# Predictions of a model fitted to DFT for known or invented materials (not simulated directly)

At the ML-DFT-r2SCAN level, HfSi$_{2}$N$_{4}$ (space group P2$_{1}$/c, #14) shows an energy of formation of -1.40 eV per atom.
According to ML-DFT-r2SCAN, Al with Rh in solid solution (850 K) has a free energy of segregation to grain boundaries of -0.51 eV.